Machine-learning estimates, not calculations

* hexagonal TiB2(0001) on a cubic LaB6(111) substrate: estimated r2SCAN+rVV10 work of separation W_sep 4.3 J m⁻²
* W(110)/B-ended aluminium diboride-type ScB2(0001) interface: estimated r2SCAN+rVV10 (remark: this method has passed no lab check, and failed one on pairs that react) work of separation W_sep 6.5 J m⁻²
* cubic Ta3Al2C(100) on a tetragonal K2PtCl4(001) substrate: estimated r2SCAN+rVV10 (remark: this method failed a lab check: work of separation) work of separation W_sep 1.8 J m⁻²
* fcc Rh(100) on a tetragonal Co2B(211) substrate: estimated r2SCAN+rVV10 work of separation W_sep 4.9 J m⁻²